Surrogate-model predictions for real and hypothetical materials.

When 1L PbI<sub>2</sub> supported on Ir(100) is calculated with ML-r²SCAN+rVV10 with HSE06 band edges (remark: this method failed a lab check), the n-SBH is 1.03 eV.
We ran ML-r²SCAN+rVV10 with HSE06 band edges on 1L MoSi<sub>2</sub>N<sub>4</sub> supported on Os(0001) (remark: this method failed a lab check) and found that its n-SBH is 0.99 eV.
When 1L InSe supported on Cu(111) is calculated with ML-r²SCAN+rVV10 with HSE06 band edges (remark: this method failed a lab check), the n-SBH is 0.23 eV.
When 1L BiOBr supported on Ti<sub>2</sub>CCl<sub>2</sub> is calculated with ML-r²SCAN+rVV10 with HSE06 band edges (remark: this method failed a lab check), the n-SBH is -0.09 eV.